# Approximate values from a learned model for possibly hypothetical materials (not first-principles results)

According to ML-HSE06 with spin–orbit coupling, GaAs/In0.3125Al0.1875Ga0.5As0.4375P0.5625 on GaAs(001) (remark: this method failed a lab check) has a hole barrier from the first layer into the second of 0.3 eV.
According to ML-HSE06 with spin–orbit coupling, the In0.1875Al0.125Ga0.6875As–ZnxMg1−xS (x = 0.1875) heterointerface, coherently strained to (001)-oriented GaAs (remark: this method failed a lab check) has a hole barrier from the first layer into the second of 2.3 eV.
According to ML-HSE06 with spin–orbit coupling, the In0.875Ga0.125As0.5Sb0.5–AlxGa1−xSb (x = 0.0625) heterointerface, coherently strained to (001)-oriented Al0.9375Ga0.0625Sb (remark: this method failed a lab check) has a hole barrier from the first layer into the second of -0.2 eV.
At the ML-HSE06 with spin–orbit coupling level, In0.375Al0.3125Ga0.3125P/In0.25Ga0.75As0.0625P0.9375 on GaAs(001) (remark: this method failed a lab check) shows a hole barrier from the first layer into the second of -0.3 eV.
According to ML-HSE06 with spin–orbit coupling, the AlxGa1−xP (x = 0.625)–In0.125Ga0.875As0.8125P0.1875 heterointerface, coherently strained to (001)-oriented In0.9375Al0.0625P (remark: this method failed a lab check) has a hole barrier from the first layer into the second of -0.5 eV.
At the ML-HSE06 with spin–orbit coupling level, the InxAl1−xAs (x = 0.5)–InxGa1−xP (x = 0.75) heterointerface, coherently strained to (001)-oriented InP (remark: this method failed a lab check) shows a hole barrier from the first layer into the second of 0.1 eV.
At the ML-HSE06 with spin–orbit coupling level, the In0.3125Ga0.6875As0.4375P0.5625–InxAl1−xAs (x = 0.1875) heterointerface, coherently strained to (001)-oriented GaAs (remark: this method failed a lab check) shows a hole barrier from the first layer into the second of 0.2 eV.
At the ML-HSE06 with spin–orbit coupling level, the ZnSe–InxAl1−xAs (x = 0.375) heterointerface, coherently strained to (001)-oriented In0.125Al0.875Sb (remark: this method failed a lab check) shows a hole barrier from the first layer into the second of -0.4 eV.
At the ML-HSE06 with spin–orbit coupling level, the InxGa1−xSb (x = 0.9375)–InxAl1−xSb (x = 0.8125) heterointerface, coherently strained to (110)-oriented InP (remark: this method failed a lab check) shows a hole barrier from the first layer into the second of 0.1 eV.
According to ML-HSE06 with spin–orbit coupling, the In0.5Ga0.5As0.9375Sb0.0625–In0.125Ga0.875As0.875Sb0.125 heterointerface, coherently strained to (001)-oriented GaP (remark: this method failed a lab check) has a hole barrier from the first layer into the second of 0.0 eV.
According to ML-HSE06 with spin–orbit coupling, the GaAs1−xSbx (x = 0.625)–In0.4375Al0.5625As0.5Sb0.5 heterointerface, coherently strained to (001)-oriented Ge (remark: this method failed a lab check) has a hole barrier from the first layer into the second of 0.3 eV.
According to ML-HSE06 with spin–orbit coupling, the Zn0.1875Mg0.8125Se0.6875Te0.3125–MgSe1−xTex (x = 0.0625) heterointerface, coherently strained to (001)-oriented InAs (remark: this method failed a lab check) has a hole barrier from the first layer into the second of 0.5 eV.
According to ML-HSE06 with spin–orbit coupling, the InxGa1−xN (x = 0.125)–AlxGa1−xN (x = 0.875) heterointerface, coherently strained to (0001)-oriented GaN (remark: this method failed a lab check) has a hole barrier from the first layer into the second of 0.6 eV.
At the ML-HSE06 with spin–orbit coupling level, the In0.0625Al0.125Ga0.8125As0.75P0.25–InxAl1−xAs (x = 0.3125) heterointerface, coherently strained to (110)-oriented GaAs (remark: this method failed a lab check) shows a hole barrier from the first layer into the second of 0.0 eV.
According to ML-HSE06 with spin–orbit coupling, In0.75Al0.25As0.625P0.375/In0.6875Al0.3125As on InP(110) (remark: this method failed a lab check) has a hole barrier from the first layer into the second of -0.2 eV.
At the ML-HSE06 with spin–orbit coupling level, the InxAl1−xSb (x = 0.25)–AlSb heterointerface, coherently strained to (001)-oriented Al0.0625Ga0.9375Sb (remark: this method failed a lab check) shows a hole barrier from the first layer into the second of 0.2 eV.
According to ML-HSE06 with spin–orbit coupling, Zn0.3125Cd0.5Mg0.1875Se/In0.3125Al0.4375Ga0.25As on GaAs(001) (remark: this method failed a lab check) has a hole barrier from the first layer into the second of -0.8 eV.
According to ML-HSE06 with spin–orbit coupling, the Si1−xGex (x = 0.90625)–Ge1−xSnx (x = 0.03125) heterointerface, coherently strained to (110)-oriented Si0.75Ge0.25 (remark: this method failed a lab check) has a hole barrier from the first layer into the second of -0.2 eV.
According to ML-HSE06 with spin–orbit coupling, the InxGa1−xP (x = 0.5)–Al0.4375Ga0.5625As0.75P0.25 heterointerface, coherently strained to (001)-oriented GaAs (remark: this method failed a lab check) has a hole barrier from the first layer into the second of -0.2 eV.
According to ML-HSE06 with spin–orbit coupling, the Cd0.9375Mg0.0625S0.125Te0.875–InSb heterointerface, coherently strained to (110)-oriented MgTe (remark: this method failed a lab check) has a hole barrier from the first layer into the second of -0.9 eV.
At the ML-HSE06 with spin–orbit coupling level, the InxGa1−xAs (x = 0.8125)–InxAl1−xAs (x = 0.75) heterointerface, coherently strained to (001)-oriented GaSb (remark: this method failed a lab check) shows a hole barrier from the first layer into the second of 0.1 eV.
According to ML-HSE06 with spin–orbit coupling, the CdTe–CdS1−xTex (x = 0.9375) heterointerface, coherently strained to (110)-oriented CdTe (remark: this method failed a lab check) has a hole barrier from the first layer into the second of 0.0 eV.
According to ML-HSE06 with spin–orbit coupling, In0.1875Al0.0625Ga0.75N/GaN on Al0.75Ga0.25N(0001) (remark: this method failed a lab check) has a hole barrier from the first layer into the second of 0.2 eV.
According to ML-HSE06 with spin–orbit coupling, In0.4375Ga0.5625As/In0.1875Ga0.8125Sb on GaSb(001) (remark: this method failed a lab check) has a hole barrier from the first layer into the second of -0.4 eV.
According to ML-HSE06 with spin–orbit coupling, In0.125Al0.875N/In0.1875Al0.1875Ga0.625N on GaN(0001) (remark: this method failed a lab check) has a hole barrier from the first layer into the second of -0.5 eV.
According to ML-HSE06 with spin–orbit coupling, the InxGa1−xP (x = 0.4375)–AlxGa1−xAs (x = 0.875) heterointerface, coherently strained to (001)-oriented In0.75Al0.25P (remark: this method failed a lab check) has a hole barrier from the first layer into the second of 0.1 eV.
According to ML-HSE06 with spin–orbit coupling, the In0.25Al0.3125Ga0.4375N–In0.0625Al0.6875Ga0.25N heterointerface, coherently strained to (10−10)-oriented Al0.5Ga0.5N (remark: this method failed a lab check) has a hole barrier from the first layer into the second of 0.5 eV.
According to ML-HSE06 with spin–orbit coupling, the In0.375Al0.25Ga0.375Sb–AlSb heterointerface, coherently strained to (001)-oriented InP (remark: this method failed a lab check) has a hole barrier from the first layer into the second of 0.5 eV.
At the ML-HSE06 with spin–orbit coupling level, the InxAl1−xAs (x = 0.5)–Al0.4375Ga0.5625As0.9375Sb0.0625 heterointerface, coherently strained to (001)-oriented InP (remark: this method failed a lab check) shows a hole barrier from the first layer into the second of -0.3 eV.
According to ML-HSE06 with spin–orbit coupling, MgS0.5625Se0.4375/In0.1875Al0.6875Ga0.125As0.375Sb0.625 on InP(001) (remark: this method failed a lab check) has a hole barrier from the first layer into the second of -2.4 eV.
According to ML-HSE06 with spin–orbit coupling, the In0.5Ga0.5As0.8125P0.1875–In0.875Ga0.125As0.6875P0.3125 heterointerface, coherently strained to (001)-oriented InP (remark: this method failed a lab check) has a hole barrier from the first layer into the second of 0.0 eV.
At the ML-HSE06 with spin–orbit coupling level, the Al0.1875Ga0.8125P0.5625Sb0.4375–Al0.6875Ga0.3125As0.75Sb0.25 heterointerface, coherently strained to (110)-oriented GaSb (remark: this method failed a lab check) shows a hole barrier from the first layer into the second of 0.2 eV.